Machine-learning estimates, not calculations

Q: What does ML-predicted r2SCAN+rVV10 give for ZnCl2 (010) deposited on PbSe (100)?
A: The work of separation is 0.6 J/m².

Q: What does ML-predicted r2SCAN+rVV10 give for CoSn2 (101) deposited on La2O2Se (01-11) (remark: this method failed a lab check: work of separation)?
A: The work of separation is 0.6 J/m².

Task: estimate the ML-predicted r2SCAN+rVV10 result for Dy (0001) deposited on TiO2 (110) [P42/mnm] (remark: this method failed a lab check: work of separation).
Answer: work of separation 3.1 J/m²

Q: What does ML-predicted r2SCAN+rVV10 give for BaMoO4 (001) deposited on SrO (100)?
A: The work of separation is 0.5 J/m².

Q: What does ML-predicted r2SCAN+rVV10 give for Pt (110) deposited on CaCd2P2 (10-11) (remark: this method failed a lab check: work of separation)?
A: The work of separation is 2.9 J/m².

Task: estimate the ML-predicted r2SCAN+rVV10 result for an Al3Sc (111)/NbN (110) stack (remark: this method has passed no lab check, and failed one on pairs that react).
Answer: work of separation 3.1 J/m²

Task: estimate the ML-predicted r2SCAN+rVV10 result for Ti (0001) deposited on ZrGeO4 (001) (remark: this method failed a lab check: work of separation).
Answer: work of separation 4.1 J/m²